strontium tungsten nitride (Sr3WN4) (C2/c, #15) | ML-DFT (r2SCAN) | predicted SOC-corrected minimum direct gap 2.61 eV
InBSe3 (Cmc2_1, #36) | ML-r2SCAN+rVV10 and r2SCAN | polaronic binding energy of a hole 23.5 meV